Estimates for ideal, clean interfaces

* HfSe₃(001) (P2₁/m) on a KH(100) (Fm3̄m) substrate: ML-predicted r2SCAN+rVV10 work of separation 0.32 J/m²
* Ti(0001) (P6₃/mmc) on a PbCl₂(100) (Pnma) substrate: ML-predicted r2SCAN+rVV10 (remark: this method failed a lab check: work of separation) work of separation 2.21 J/m²
* Cs₂S₃(010) (Cmc2₁) on a TlBiS₂(011̄2) (R3̄m) substrate: ML-predicted r2SCAN+rVV10 work of separation 0.28 J/m²
* BiGaO₃(001) (Pcca) on a TcP₃(100) (Pnma) substrate: ML-predicted r2SCAN+rVV10 work of separation 1.1 J/m²
* Mg(0001) bonded to OsO₂(110) (rutile structure): ML-predicted r2SCAN+rVV10 (remark: this method has passed no lab check, and failed one on pairs that react) work of separation 2.77 J/m²
* VIr₃(110) (Pm3̄m) on a Co₂MnSi(111) (Fm3̄m) substrate: ML-predicted r2SCAN+rVV10 work of separation 4.94 J/m²
* HoRh(110) (Pm3̄m) on a NiAl(111) (Pm3̄m) substrate: ML-predicted r2SCAN+rVV10 work of separation 3.31 J/m²
* Re(0001) bonded to Ga₂O₃(0001) (corundum structure): ML-predicted r2SCAN+rVV10 (remark: this method failed a lab check: a work of adhesion's change between two substrates) work of separation 1.44 J/m²
* W(110) (Im3̄m) on a CoSn₂(101) (I4/mcm) substrate: ML-predicted r2SCAN+rVV10 work of separation 3.4 J/m²
* ZnSiAs₂(100) (I4̄2d) on a SiS₂(010) (Ibam) substrate: ML-predicted r2SCAN+rVV10 work of separation 0.23 J/m²
* Bi₂S₃(100) (Pnma) on a Rb₂S(110) (Fm3̄m) substrate: ML-predicted r2SCAN+rVV10 work of separation 0.5 J/m²
* W(110) (Im3̄m) on a PbBr₂(001) (Pnma) substrate: ML-predicted r2SCAN+rVV10 (remark: this method failed a lab check: work of separation) work of separation 1 J/m²
* FePd(001) (P4/mmm) on a ZnGa₂Te₄(100) (I4̄) substrate: ML-predicted r2SCAN+rVV10 (remark: this method failed a lab check: work of separation) work of separation 1.66 J/m²
* MgCu₂(110) (Fd3̄m) on an AgCd₂GaS₄(100) (Pmn2₁) substrate: ML-predicted r2SCAN+rVV10 (remark: this method failed a lab check: work of separation) work of separation 1.63 J/m²
* Pd₄Se(001) (P4̄2₁c) on a SrO₂(001) (I4/mmm) substrate: ML-predicted r2SCAN+rVV10 (remark: this method failed a lab check: work of separation) work of separation 1.11 J/m²
* CuZn(110) bonded to Ta-terminated TaN(0001) (tungsten carbide structure): ML-predicted r2SCAN+rVV10 (remark: this method has passed no lab check, and failed one on pairs that react) work of separation 4.28 J/m²
* I4/mmm In(001) on Fm-3m LaH2(110): ML-predicted r2SCAN+rVV10 work of separation 1.34 J/m²
* NdMg₂(111) (Fd3̄m) on a Rh(100) (Fm3̄m) substrate: ML-predicted r2SCAN+rVV10 work of separation 4.21 J/m²
* Cu(111) bonded to Ta₂Si(101) (CuAl2 structure): ML-predicted r2SCAN+rVV10 (remark: this method has passed no lab check, and failed one on pairs that react) work of separation 3.47 J/m²
* Cu₂ZnSiS₄(010) (Pmn2₁) on a CsCuO(110) (Cmcm) substrate: ML-predicted r2SCAN+rVV10 work of separation 0.3 J/m²
* Re(101̄1) (P6₃/mmc) on a BaO₂(110) (I4/mmm) substrate: ML-predicted r2SCAN+rVV10 (remark: this method failed a lab check: work of separation) work of separation 1.62 J/m²
* ErMg(111) (Pm3̄m) on a BaMg₂Sb₂(0001) (P3̄m1) substrate: ML-predicted r2SCAN+rVV10 (remark: this method failed a lab check: work of separation) work of separation 1.51 J/m²
* Cmcm HfGe2(010) on Pm-3m YAg(100): ML-predicted r2SCAN+rVV10 work of separation 3.64 J/m²
* Pnma PtGe(001) on Pm-3m LaPd3(100): ML-predicted r2SCAN+rVV10 work of separation 3.1 J/m²
* YPd₃(100) (Pm3̄m) on a NaYS₂(101̄4) (R3̄m) substrate: ML-predicted r2SCAN+rVV10 (remark: this method failed a lab check: work of separation) work of separation 1.57 J/m²
* LaMg(110) (Pm3̄m) on a ScAl₃(100) (Pm3̄m) substrate: ML-predicted r2SCAN+rVV10 work of separation 2.28 J/m²
* ThCu₂P₂(0001) (P3̄m1) on a BeTe(111)A (F4̄3m) substrate: ML-predicted r2SCAN+rVV10 work of separation 1 J/m²
* Fm-3m Rh(110) on P-6m2 ZrTe(11-20): ML-predicted r2SCAN+rVV10 work of separation 3.54 J/m²
* ScRh₃(100) (Pm3̄m) on a Sr₂In₂O₅(100) (Ima2) substrate: ML-predicted r2SCAN+rVV10 (remark: this method failed a lab check: work of separation) work of separation 2.82 J/m²
* BiCuS₂(001) (Pnma) on a BaCu₂O₂(001) (I4₁/amd) substrate: ML-predicted r2SCAN+rVV10 work of separation 0.86 J/m²
* Sr(111) bonded to NaTaO₃(120) (orthorhombic perovskite structure): ML-predicted r2SCAN+rVV10 (remark: this method failed a lab check: a work of adhesion's change between two substrates) work of separation 1.14 J/m²
* Nb₂Se(100) (C2/m) on a BaAl₂O₄(0001) (P6₃22) substrate: ML-predicted r2SCAN+rVV10 (remark: this method failed a lab check: work of separation) work of separation 1.36 J/m²